Machine-learning estimates, not calculations

{"compound": "hexagonal MoC(10-10) covered by orthorhombic Nb3B4(001)", "method": "ML-predicted r²SCAN+rVV10", "interfacial work of separation [J m⁻²]": 5.2}
{"compound": "orthorhombic Mo2C(010) covered by monoclinic TaSb2(10-1)", "method": "ML-predicted r²SCAN+rVV10", "interfacial work of separation [J m⁻²]": 2.4}